| compound | symmetry | system | theory | remark | result |
|---|---|---|---|---|---|
| bilayer LaOI | - | - | ML-r2SCAN+rVV10 | this method failed a lab check | ideal work of separation 0.257 J/m2 |
| monoclinic NaAg2Bi3S6 | C2/m, No. 12 | - | ML-r2SCAN | - | clamped-ion permittivity ε_∞ computed with the r2SCAN functional 12.2 |
| Mn2NbAl32Ag16 | P-43n | Nb and Ag on each other's sites, charge: 0 | ML-r2SCAN | - | energy required to interchange two atoms on nearby lattice sites 1.40 eV |
| SiGe (Ge content 87.5%)/Ge heterostructure on Al0.625Ga0.375P(001) | - | - | ML-HSE06 with spin–orbit coupling | this method failed a lab check | ΔE_c (Ge relative to Si0.125Ge0.875) 0.01 eV |
| Rh (111) on SnO2 (100) | - | - | ML-r2SCAN+rVV10 | this method failed a lab check | work of separation W_sep 1.75 J/m2 |
| Ra2AuScO4 | P4/mmm | - | ML-evGW0 | - | predicted energy gap 4.04 eV |
| hexagonal YAuSi | P-62m, No. 189 | neutral Au vacancy (V_Au), Au-rich chemical potentials | ML-r2SCAN | - | ΔE_f 1.75 eV |
| F-43m ZnTe(100) on Pnma Sr2Ge(100) | - | - | ML-r2SCAN+rVV10 with HSE06 band edges | - | ΔE_v (ZnTe relative to Sr2Ge) -0.69 eV |
| monoclinic InP2 | P2_1/c, No. 14 | - | ML-r2SCAN | - | elastic shear modulus 33.7 GPa |
| monoclinic Zr4Al2Te | C2/m, No. 12 | - | ML-r2SCAN | - | bulk resistivity at room temperature 60 μΩ cm |
| Al0.9Y0.08Zr0.02O1.51 glass | - | - | ML-r2SCAN+rVV10 | a learned potential made the glass | density (d) 3.42 g/cm3 |
| tetragonal Ba10Mg3Sb5Os2C3Se2 | I4/m, No. 87 | - | ML-r2SCAN | - | enthalpy of formation -0.94 eV atom⁻¹ |
| hexagonal Ba3Y3Ge4Sb4Ir8 | P-62m, No. 189 | - | ML-r2SCAN | - | enthalpy of formation -0.78 eV atom⁻¹ |
| monoclinic Fr2SrCdAt6 | P2_1/c, No. 14 | - | ML-r2SCAN+rVV10 | - | hole effective mass 1.30 m₀ |
| triclinic CuPdF4 | P-1, No. 2 | - | ML-r2SCAN and r2SCAN+rVV10 | - | total (electronic + ionic) dielectric constant 5.84 |
| ScRh6Sb4 | P-6m2 | - | ML-r2SCAN | - | plasma frequency ω_p 2.63 eV |
| 1L-α-In2Se3 (octahedral In down) contacted by Pd (111) | - | - | ML-r2SCAN+rVV10 | - | unrelaxed interfacial cleavage energy 1.64 J/m2 |
| monoclinic CaLa3Mn4O10 | Pc, No. 7 | - | ML-r2SCAN+U | - | bulk modulus K 138 GPa |
| monoclinic ZnBe2Te3 | C2, No. 5 | substitutional As impurity at the Te site (As_Te) | ML-r2SCAN+rVV10 with HSE06 band edges | further charges may be stable | charge-state transition level (0/−) referenced to the VBM 0.18 eV |
| MgCl2 (0001) [P-3m1] with a BAsO4 (100) [I-4] overlayer | - | - | ML-r2SCAN+rVV10 with HSE06 band edges | - | ΔE_v (BAsO4 relative to MgCl2) -2.67 eV |
| Fm-3m Ag(100) on I41/amd PbCu2S2(100) | - | - | ML-r2SCAN+rVV10 with HSE06 band edges | this method failed a lab check | electron Schottky barrier 0.47 eV |
| orthorhombic Ba(SH)F | Amm2, No. 38 | - | ML-r2SCAN | - | enthalpy of formation -2.30 eV atom⁻¹ |
| tetragonal Ga2GeTe | I-42d, No. 122 | - | ML-r2SCAN | - | total (electronic + ionic) dielectric constant 16.7 |
| (1 1 1) tetragonal Cs3Rb3Bi2 surface | P-42_1c, No. 114 | from the bulk band edges | ML-HSE06 | - | VBM depth below vacuum 2.05 eV |
| tetragonal La2CdCu2O4Se2 | I4/mmm, No. 139 | - | ML-r2SCAN, from the Fermi surface | - | mean plasma energy ħω_p 2.17 eV |
| a-SiO2/a-HfO2 interface with Ca–Ho oxide interlayer (cation ratio 75:25) | - | - | ML-r2SCAN | a learned potential made the glass; this method failed a lab check; the HfO2 is largely crystalline | Vth change -0.759 V |
| monoclinic indium oxyfluoride | P2_1/c, No. 14 | - | ML-DD-RSH-CAM | - | predicted energy gap 4.95 eV |
| monoclinic Ti19Se12 | C2/m, No. 12 | - | ML-r2SCAN | without LO-TO splitting | ω_max(Γ) 352 cm-1 |
| BL VRuTe4 | - | - | ML-r2SCAN+rVV10 | this method failed a lab check | ideal work of separation 0.383 J/m2 |
| Ga0.71Te0.2As0.09 glass | - | - | ML-r2SCAN+D3 | a learned potential made the glass | predicted bandgap without tail states 1.47 eV |
| (10-10) hexagonal LiMnGe surface | P6_3/mmc, No. 194 | - | ML-r2SCAN | - | E_surf 0.89 J/m2 |
| interface between V3Lu and ZrO2 | - | - | ML-r2SCAN | a learned potential made the glass | work of separation with slabs frozen at the interface geometry 4.19 J/m2 |